These calculated values have been blurred a little, so none is exact

With approximate HSE06, we obtain for F on O's site next to Lu on Hf's site in monoclinic HfO2 (P21/c) a binding energy E_b (> 0 is attractive) for neutral defects of 5.32 eV.

Calculations on the complex formed by aluminum-site carbon and aluminum-site yttrium in alpha-alumina (#167) with approximate HSE06 (remark: C_Al–Y_Al(-5) can rearrange into a lower defect; C_Al–Y_Al(-5) has rearranged away from the named sites; the host may rearrange around C_Al–Y_Al(-5); C_Al–Y_Al(-5) may not be converged; the host may rearrange around C_Al(-3)) yield a binding energy E_b (> 0 is attractive) for (C_{Al}-Y_{Al})^{-5} from C_{Al}^{-3} + Y_{Al}^{0} + 2 e⁻ of 4.07 eV.

With approximate HSE06, we obtain for the complex formed by silicon-site phosphorus and silicon-site phosphorus in quartz (silica) (#154) (remark: the host may rearrange around P_Si–P_Si(0)) a (+2/0) thermodynamic transition level above the valence band edge of 3.9 eV.

Calculations on Sn on C's site next to Sn on C's site in C (Fd-3m) with approximate HSE06 (remark: Sn_C–Sn_C(+2) may not be converged) yield a binding energy E_b (> 0 is attractive) for (Sn_{C}-Sn_{C})^{+2} from Sn_{C}^{0} + Sn_{C}^{0} + 2 h⁺ of -1.31 eV.

Calculations on the complex formed by lanthanum-site aluminum and lanthanum-site hafnium in hexagonal lanthanum oxide (#164) with approximate HSE06 (remark: a level of Hf_La(0) may be missing) yield a binding energy E_b (> 0 is attractive) for (Al_{La}-Hf_{La})^{-1} from Al_{La}^{-1} + Hf_{La}^{0} of 0.9 eV.

With approximate HSE06, we obtain for the complex formed by gallium-site calcium and gallium-site magnesium in β-gallium oxide a binding energy E_b (> 0 is attractive) for Fermi energy at the conduction band edge of -0.42 eV.

With approximate HSE06, we obtain for the complex formed by silicon-site boron and carbon-site oxygen in 4H-silicon carbide (remark: B_Si–O_C(-1) may not be converged; at or just beyond a band edge in HSE06) a (0/-1) thermodynamic transition level above the valence band edge of 3.81 eV.

Calculations on the complex formed by silicon-site carbon and a missing germanium atom in zincblende Si0.5Ge0.5 (chemically ordered alloy) with approximate HSE06 (remark: C_Si–v_Ge(+1) can rearrange into a lower defect; C_Si–v_Ge(0) can rearrange into a lower defect; at or just beyond a band edge in HSE06) yield a (+1/0) thermodynamic transition level above the valence band edge of -0.04 eV.